# Predictions of a model fitted to DFT for known or invented materials (not first-principles results)

magnesium zirconium oxide (MgZr2O5) (Cmcm), vacancy-mediated Mg self-diffusion, ion charge: 2, path: the easiest by ML-HSE06 on a learned potential's paths -> migration energy 1.43 eV
thorium titanium nitride (ThTi3N4) (Pm-3m), vacancy-mediated N self-diffusion, path: the easiest by ML-r²SCAN on a learned potential's paths -> migration energy 1.88 eV
intermetallic Zr3W (Fm-3m), interstitial Zr diffusion, path: the easiest by ML-r²SCAN on a learned potential's paths -> migration energy 0.21 eV
C2H15MgNO11S (P-1), vacancy-mediated C self-diffusion, ion charge: 2, path: the easiest by ML-r²SCAN on a learned potential's paths -> migration energy 1.40 eV
manganese hafnium tantalum nitride (MnHf2TaN5) (P1), vacancy-mediated N self-diffusion, ion charge: -3, path: the easiest by ML-HSE06 on a learned potential's paths -> migration energy 1.85 eV
Mg8TiSn7N16 (Pmc21), N migration by the vacancy mechanism, charge: -3, path: the easiest by ML-HSE06 on a learned potential's paths -> migration energy 1.60 eV
ZrTiO4 (I-4m2), O migration by the interstitial mechanism, path: the easiest by ML-HSE06 on a learned potential's paths -> migration energy 0.97 eV
BaIrO3 (I4/m), O migration by the vacancy mechanism, path: the easiest by ML-r²SCAN on a learned potential's paths -> migration energy 1.77 eV